Output of a DFT surrogate for real and hypothetical materials

- BiY/4H-SiC (0001) interface: ML-r2SCAN with HSE06 band edges (remark: this method failed a lab check) Schottky barrier Φ_n 1.39 eV
- melt-quenched amorphous Ta0.57Zr0.28Hf0.15Ox: ML-r²SCAN (remark: a learned potential made the glass) static relative permittivity 19.9
- ordered Hg0.5Zn0.5Se0.5S0.5 (space group C2/c): ML-HSE06 predicted band gap 1.31 eV
- AlWO4 (space group P21/c): ML-HSE06 electronic contribution to the dielectric constant 5.53
- Sc3SbS3 (space group C2/m), S vacancy: ML-r2SCAN with HSE06 band edges (remark: further charges may be stable) trap level E_t − E_v (0/-1) 0.43 eV
- Rb2ScPuO6 (space group Fm-3m): ML-r²SCAN formation energy per atom -2.68 eV atom⁻¹
- ZrIr3/Ga2AsP (110) interface: ML-r2SCAN with HSE06 band edges (remark: this method failed a lab check) Schottky barrier Φ_n 0.93 eV
- LiAl(PO4)F (space group P213): ML-HSEsol predicted band gap 8.08 eV
- Co (0001)/Sn-terminated CaSnO3 (010) (orthorhombic perovskite type) stack: ML-r2SCAN+rVV10 (remark: this method failed a lab check) reversible work per unit area to separate the interface into two free surfaces 2.09 J m⁻²
- TaSSi2 (space group Cmcm), (061) surface: ML-r2SCAN+rVV10 work function Φ 4.69 eV
- ScAlTiO5 (100) (space group Pnma), from the bulk band edges: ML-r²SCAN valence band maximum below the vacuum level 7.09 eV
- P-31m SrSb2O6 (11-20) on top of P212121 BaSiO3 (001): ML-r2SCAN+rVV10 with HSE06 band edges valence band offset of the film with respect to the substrate -0.36 eV
- Ru3W on an a-ZrO2 substrate, with 7 interfacial O atoms per nm²: ML-r²SCAN (remark: a learned potential made the glass; this method failed a lab check) effective work function (EWF) 5.05 eV
- P42/mnm MgF2 (110) on top of Pmc21 InGaN2 (010) [wurtzite (10-10)]: ML-r2SCAN+rVV10 with HSE06 band edges valence band offset of the film with respect to the substrate -4.93 eV
- Y2O2(CO3) (space group C2/c): ML-HSE06 predicted band gap 6.21 eV
- Ti3Co3Ir2Pt2RhW (space group P4/nmm): ML-r²SCAN plasma frequency ω_p 3.32 eV